Estimated by a model fitted to DFT

1. CaF2 (Fm-3m), interstitial Cu with Si occupying one Ca site as its nearest neighbour: ML-estimated HSE06 binding energy (positive if they attract) (Fermi level at the conduction band's bottom) 1.78 eV
2. α-Al2O3, Ag_Al-V_O complex: surrogate HSE06 binding energy (positive if they attract) (Ag_Al(0) + v_O(+2) → Ag_Al–v_O(+2)) 1.26 eV